Machine-learning estimates, not calculations

Task: estimate the ML-predicted r2SCAN+rVV10 result for hexagonal MnAs(10-10)/cubic Rb3AuO(110) (remark: this method failed a lab check: work of separation).
Answer: work of separation (WoS) 0.5 J m-2